ML estimates

compound  method  remark  valence band discontinuity ΔE_v (positive if higher in the first layer) [eV]
In0.4375Al0.25Ga0.3125P/In0.5Ga0.5As0.25P0.75 heterostructure on InP(001)  ML-HSE06 + spin-orbit coupling  this method failed a lab check  -0.18
Al0.6875In0.3125P/Ge heterostructure on GaAs0.625P0.375(110)  ML-HSE06 + spin-orbit coupling  this method failed a lab check  -1.53
CdSe/AlSb0.125As0.875 heterostructure on GaAs(110)  ML-HSE06 + spin-orbit coupling  this method failed a lab check  -0.43
InP0.1875As0.8125/CdSe heterostructure on GaSb(001)  ML-HSE06 + spin-orbit coupling  this method failed a lab check  0.73
In0.8125Al0.0625Ga0.125P/In0.5Al0.3125Ga0.1875P heterostructure on InP(001)  ML-HSE06 + spin-orbit coupling  this method failed a lab check  0.01
Ga0.5Al0.5As/Al0.4375In0.5625As heterostructure on In0.5Al0.25Ga0.25As0.3125P0.6875(001)  ML-HSE06 + spin-orbit coupling  this method failed a lab check  -0.13
In0.1875Al0.0625Ga0.75As/InP0.5As0.5 heterostructure on GaSb(001)  ML-HSE06 + spin-orbit coupling  this method failed a lab check  0.36
Al0.125Ga0.875As0.8125P0.1875/Al0.125In0.875P heterostructure on InP(001)  ML-HSE06 + spin-orbit coupling  this method failed a lab check  0.56
In0.5Al0.5As0.875P0.125/In0.3125Al0.6875As0.875Sb0.125 heterostructure on InP(001)  ML-HSE06 + spin-orbit coupling  this method failed a lab check  -0.16
In0.125Al0.625Ga0.25N/Ga0.875In0.125N heterostructure on GaN(0001)  ML-HSE06 + spin-orbit coupling  this method failed a lab check  -0.43
Ga0.375In0.625As/Al0.6875In0.3125As heterostructure on In0.75Al0.25As(001)  ML-HSE06 + spin-orbit coupling  this method failed a lab check  0.23
In0.375Ga0.625As0.25Sb0.75/InP heterostructure on AlSb(001)  ML-HSE06 + spin-orbit coupling  this method failed a lab check  0.67
GaSb0.6875As0.3125/Al0.5Ga0.5As0.125Sb0.875 heterostructure on GaSb(001)  ML-HSE06 + spin-orbit coupling  this method failed a lab check  0.23
InP0.625As0.375/In0.375Al0.25Ga0.375As heterostructure on InP(001)  ML-HSE06 + spin-orbit coupling  this method failed a lab check  -0.11
Hg0.625Zn0.375S0.8125Te0.1875/Zn0.5625Cd0.1875Mg0.25S0.3125Se0.6875 heterostructure on Zn0.75Cd0.25Se(001)  ML-HSE06 + spin-orbit coupling  this method failed a lab check  0.56
Cd0.3125Mg0.6875S0.8125Se0.1875/Cd0.1875Mg0.8125S0.125Se0.875 heterostructure on InP(001)  ML-HSE06 + spin-orbit coupling  this method failed a lab check  -0.22
Mg0.4375Hg0.5625S/InP heterostructure on AlAs0.75P0.25(001)  ML-HSE06 + spin-orbit coupling  this method failed a lab check  -0.85
InAs/In0.0625Ga0.9375As0.3125Sb0.6875 heterostructure on InP(001)  ML-HSE06 + spin-orbit coupling  this method failed a lab check  -0.46
Si0.625Ge0.34375Sn0.03125/Ge0.78125Si0.21875 heterostructure on Si0.6875Ge0.3125(001)  ML-HSE06 + spin-orbit coupling  this method failed a lab check  -0.35
ZnTe/In0.4375Al0.5625As0.75Sb0.25 heterostructure on InAs(110)  ML-HSE06 + spin-orbit coupling  this method failed a lab check  -0.18
In0.1875Al0.8125As/In0.6875Ga0.3125As0.5P0.5 on GaAs(110)  ML-HSE06 + spin-orbit coupling  this method failed a lab check  -0.34
Al0.8125Ga0.1875N/In0.3125Al0.25Ga0.4375N on AlN(0001)  ML-HSE06 + spin-orbit coupling  this method failed a lab check  -0.95
GaP0.125As0.875/In0.125Ga0.875As0.375P0.625 heterostructure on Ge(110)  ML-HSE06 + spin-orbit coupling  this method failed a lab check  0.18
InSb0.0625As0.9375/InP0.75As0.25 heterostructure on GaAs0.125Sb0.875(110)  ML-HSE06 + spin-orbit coupling  this method failed a lab check  0.37